{"formula": "Ir3Ba on amorphous HfSiO4", "xc": "ML-DFT-r2SCAN", "remark": "a learned potential made the glass", "W_sep (unrelaxed) [J m⁻²]": 1.39}
{"formula": "crystalline Hf3Nb/a-Al2O3", "xc": "ML-DFT-r2SCAN", "remark": "a learned potential made the glass", "W_sep (unrelaxed) [J m⁻²]": 4.08}